A machine-learned model estimated all of the following values to approximate the stated functional; they are not calculations or measurements. Some random noise has been added.

In the case of an interface between YGa2 and Si (111) containing a single indium atom replacing Si (remark: an idealized interface), the segregation energy per dopant atom from surrogate DFT-r2SCAN is -0.9 eV.
The trap binding energy (last interstitial only, all species neutral, positive if trapped) obtained with surrogate DFT-HSE06 for zirconium at an interstitial site held at a monovacancy with four B substituted in its first shell in diamond cubic Si is 4.5 eV.
The surrogate r²SCAN+rVV10 data give the relaxed work of separation (cost per unit area of detaching the film, with the impurity on the more favourable face) for the Hf (0001)/FeSi-structured CoSi (001) interface after the addition of fluorine impurities at 6.3e14 cm⁻² (remark: this method has passed no lab check, and failed one on pairs that react) as about 2.4 J/m^2.
The interfacial work of separation (both surfaces relaxed, impurity retained by the one that binds it more strongly) obtained with surrogate r²SCAN+rVV10 for N-terminated antiperovskite-structured Ti3AlN (001) covered first with 0.83 ML of carbon and then with Al (111) (remark: this method has passed no lab check, and failed one on pairs that react) is 1.5 J/m^2.
The surrogate DFT-r2SCAN data give the relaxed adhesion energy (work per area to split the interface, minimized over which surface keeps the impurity) for a layer of Ir (111) on a substrate of B-type pentoxide-structured Ta2O5 (111) with chlorine at a coverage of 0.12 ML sandwiched between them (remark: not checked against measurements) as 0.0 J/m^2.
In this work, the interfacial dopant segregation energy for a substitutional zinc atom placed at the IrGa (relaxed from COD 1523837)-on-Si (111) interface (remark: an idealized interface) at the surrogate DFT-r2SCAN level is about -2.07 eV.
The segregation energy per dopant atom obtained with surrogate DFT-r2SCAN for zinc on the Si sublattice placed at the NbO (relaxed from COD 1010410)-on-Si (111) interface (remark: an idealized interface) is about -1.98 eV.
The entry for the MoAl5 (relaxed from COD 1522874)/Ge (111) interface with lithium at an interstitial site (remark: an idealized interface) records the surrogate DFT-r2SCAN dopant segregation energy as -0.8 eV.
At the surrogate DFT-r2SCAN level, the dopant segregation energy for TaRh3 (relaxed from COD 1537859) on Si (110) with interstitial sulfur at the interface (remark: an idealized interface) is about -1.0 eV.
With exchange and correlation described by surrogate DFT-HSE06, the Eb (neutral pair from neutral constituents, energy cost of separating the pair) for C on N's site next to interstitial F in h-BN (P63/mmc) is 1.56 eV.
Modelling zirconium at an interstitial site located at the Ge (100)/Nb boundary (remark: an idealized interface) with surrogate DFT-r2SCAN, one finds that the solute segregation energy (energy with the dopant at its preferred interface site less that with it in the semiconductor) is -2.9 eV.
The segregation energy (final minus initial energy as the dopant leaves the semiconductor interior for the best interface site) for antimony occupying one Si site at the interface of SiGe (110) with an overlayer of VCoSi (remark: an idealized interface), according to surrogate DFT-r2SCAN, is about -0.80 eV.
We consider the boron interstitial at the boundary between Si (110) and a film of NiAl (remark: an idealized interface), for which the surrogate DFT-r2SCAN interfacial segregation energy is -2.9 eV.
